| crystal | space group | case | functional | remark | result |
|---|---|---|---|---|---|
| a-SiO$_{2}$/(Na,La)O$_{x}$/a-HfO$_{2}$ (Na:La = 75:25 in the interlayer) | - | - | ML-DFT (r2SCAN) | a learned potential made the glass; this method failed a lab check; the HfO2 is largely crystalline | threshold shift -1.415 V |
| Ti$_{2}$Hf$_{2}$Ge$_{3}$ | C2/m | interstitial Ge diffusion, path: the easiest | ML-r2SCAN on a learned potential's paths | - | migration barrier 0.86 eV |
| Fd-3m ZrMo2(111) on F-43m BP(110) | - | - | ML-r2SCAN+rVV10 with HSE06 band edges | this method failed a lab check | electron barrier 1.07 eV |
| magnesium hexafluorostannate | R-3 | - | ML-PBEsol+U | without LO-TO splitting | highest zone-center phonon 602 cm⁻¹ |
| Ba$_{3}$InMoRu$_{6}$Au$_{10}$ | R3m | - | ML-DFT (r2SCAN) | - | formation energy -0.20 eV per atom |
| Li$_{3}$Sr$_{3}$Ni$_{4}$N$_{4}$ | Immm | - | ML-DFT (LDA) | - | estimated band gap 0.00 eV |
| Sr$_{2}$AgTl | Fm-3m | - | ML-DFT (r2SCAN) | - | shear modulus 15.3 GPa |
| silver antimony selenide | I4$_{1}$/amd | (101) face | ML-DFT (r2SCAN) | - | surface energy 0.22 J/m² |
| GeSn$_{7}$O$_{16}$ | Immm | - | ML-DFT (r2SCAN) | - | hole mass 1.71 m_e |
| ZnInAlSe$_{4}$ | Imma | - | ML-DFT (r2SCAN) | - | electron effective mass 0.178 electron masses |
| Al$_{3}$In$_{2}$Cu$_{3}$Sn$_{8}$O$_{23}$ | C2/m | for T = 300 K | ML-r2SCAN+rVV10 | - | isotopically pure lattice thermal conductivity 2.13 W/(m K) |
| Zr$_{5}$WO$_{13}$ | C2 | - | ML-hybrid DFT (HSE06) | without LO-TO splitting | highest zone-center phonon 857 cm⁻¹ |
| SmMoO$_{4}$Br | P-1 | - | ML-DFT (r2SCAN) | - | shear modulus 20.8 GPa |
| amorphous strontium silicon niobium oxide (Sr$_{0.61}$Si$_{0.24}$Nb$_{0.15}$O$_{1.465}$) | - | - | ML-r2SCAN with HSE06's shift | a learned potential made the glass; this method failed a lab check | estimated Tauc gap 4.83 eV |
| Ge(110)/Cu$_{2}$As interface | - | - | ML-r2SCAN with HSE06 band edges | this method failed a lab check | electron barrier 0.57 eV |
| amorphous Nb52Zn26W22 oxide | - | - | ML-r2SCAN with HSE06's shift | a learned potential made the glass; this method failed a lab check | estimated Tauc gap 4.14 eV |
| Sr3Pd4Sb4 | Pmmm | (111) surface | ML-RPBE | - | adsorption energy of Cl by RPBE -1.56 eV |
| amorphous B$_{24.9}$Sc$_{10.3}$Zr$_{7.7}$O$_{34.2}$N$_{22.8}$ | - | - | ML-r2SCAN+rVV10 | a learned potential made the glass | formation energy -2.29 eV/atom |
| Sr$_{2}$CaWO$_{6}$ | Pmmn | V$_\text{O}$ defect | ML-hybrid DFT (HSE06) | further charges may be stable | transition level above valence band (+1/0) 4.09 eV |
| Sc5Ru2In4 | Pbam | (130) surface | ML-DFT (r2SCAN) | - | surface energy 1.39 J/m² |
| Li(110) on Al2O3(0001) (corundum structure) | - | - | ML-r2SCAN+rVV10 with HSE06 band edges | - | electron barrier 2.67 eV |
| N in hcp Co at 900 K | - | - | ML-DFT (r2SCAN) | - | free energy of segregation to grain boundaries -0.48 eV |
| La$_{2}$Ba(SeO$_{3}$)$_{4}$ | P2$_{1}$/c | - | ML-r2SCAN and HSE06 | - | electronic permittivity 3.24 |
| Na$_{20}$AlGa$_{3}$O$_{16}$ | Pm | for T = 300 K | ML-DFT (r2SCAN) | - | isotopically pure lattice thermal conductivity 1.78 W/(m K) |
| film of β-TeO$_{3}$(11-20) on paraelectric BaAl$_{2}$O$_{4}$(0001) | - | - | ML-r2SCAN+rVV10 with HSE06 band edges | - | valence offset (film less substrate) -1.52 eV |
| ZnS(110)/ZrPd$_{3}$ interface | - | - | ML-r2SCAN with HSE06 band edges | this method failed a lab check | electron barrier 1.33 eV |
| film of rhombohedral NiCl$_{2}$(0001) on rhombohedral PrAlO$_{3}$(11-20), coincidence cell 2 | - | - | ML-r2SCAN+rVV10 with HSE06 band edges | 4f levels left out | valence offset (film less substrate) -0.53 eV |
| tungsten disulphide | R3m | N$_\text{S}$ defect | ML-r2SCAN+rVV10 with HSE06 band edges | further charges may be stable | transition level above valence band (0/-1) 0.09 eV |
| Y$_{3}$AsP$_{2}$O$_{12}$ | Im-3 | - | ML-DFT (r2SCAN) | without LO-TO splitting | highest zone-center phonon 1067 cm⁻¹ |
| La4Sc3AlO12 | P21/c | (211) surface, from the bulk band edges | ML-hybrid DFT (HSE06) | - | ionization energy 6.83 eV |
| amorphous aluminum germanium silicon oxide (Al$_{0.4}$Ge$_{0.4}$Si$_{0.2}$O$_{1.8}$) | - | - | ML-r2SCAN+rVV10 | a learned potential made the glass | density 3.30 g/cm³ |
| Si–Ta–Mg–O glass (24.4 at.% Si, 5.1 at.% Ta, 4.4 at.% Mg and 66 at.% O) | - | - | an ML model of a learned potential | - | density 3.08 g/cm³ |